Output of a DFT surrogate for materials that may not exist (not calculations)

## antiperovskite Mg3PN
ML-r2SCAN+rVV10 results
conduction-band effective mass: 0.35 m0

## Sr2LuRhO6 in P21/c, (001) face
ML-r2SCAN results
work function Φ: 3.48 eV